These calculated values have been blurred a little, so none is exact

formula	space group	system	theory	remark	result
2H-moly disulfide	P6_3/mmc	defect pair of O at the S position and W at the Mo position	approximate DFT-HSE06	-	association energy (neutral defects, energy cost of separating the pair) 0.45 eV
α-quartz SiO2	P3221	Mg on Si's site next to Zr on Si's site	approximate DFT-HSE06	-	association energy ((Mg_Si–Zr_Si)′′ formed from Mg_Si′′ + Zr_Si×, energy cost of separating the pair) 0.14 eV
hexagonal gallium mononitride	-	defect pair of Sc at the Ga position and Li at an interstitial site	approximate DFT-HSE06	-	association energy (E_F at midgap, energy cost of separating the pair) 0.43 eV
α-Al2O3	R-3c	Ga on Al's site next to a vacancy of O	approximate DFT-HSE06	-	association energy ((Ga_Al–V_O)•• formed from Ga_Al× + V_O••, energy cost of separating the pair) 0.27 eV
InGaZnO4 (indium gallium zinc oxide)	P2/m	defect pair of Sn at the Ga position and an In monovacancy, ordered arrangement of the alloy atoms	approximate DFT-HSE06	Sn_Ga–v_In(-1) can rearrange into a lower defect; Sn_Ga–v_In can rearrange into a lower defect	association energy ((Sn_Ga–V_In)′ formed from Sn_Ga• + V_In′′, energy cost of separating the pair) 0.25 eV
zinc-blende ZnSe	-	defect pair of In at the Zn position and a Zn monovacancy	approximate DFT-HSE06	-	association energy ((In_Zn–V_Zn)′ formed from In_Zn• + V_Zn′′, energy cost of separating the pair) 0.79 eV
fluorite calcium difluoride	-	defect pair of O at the F position and a F self-interstitial	approximate DFT-HSE06	O_F–F_i(-2) is lower with its parts further apart	association energy ((O_F–F_i)′′ formed from O_F′ + F_i′, energy cost of separating the pair) -0.45 eV
m-hafnium(IV) oxide	-	defect pair of W at the Hf position and a Hf monovacancy	approximate DFT-HSE06	W_Hf–v_Hf can rearrange into a lower defect; v_Hf(-4) may not be converged	association energy ((W_Hf–V_Hf)′′ formed from W_Hf•• + V_Hf′′′′, energy cost of separating the pair) 2.34 eV